Estimates, from a fitted model

compound | ML-estimated band-gap energy [eV]
NiO0.88F0.12 is 3.78
Mn2SePtO6 is 2.48
Pb0.85Ba0.15S is 1.13
V9Co3Bi6O28 is 1.29
K7.95Na0.05SnSb4 is 0.73
Mg0.3Zn2.7CdSe4 is 2.45
K0.87Na0.13SbS2 is 1.90
Tb0.2Bi0.8VO4 [I41/amd, #141] is 2.66
La0.8Sr0.2VI5O16 is 3.24
Hf0.47Zr0.53SiO4 is 7.03
Fe0.1Cu0.9O is 1.59
Ag1.99Co1.03Si0.693Sn0.297Se4 is 1.40
TbYO3 [Pnma] is 5.59
RbBaGa5O9 is 4.30
Mg2Ge0.39Si0.61 is 0.76
Sn2GeS4 is 1.93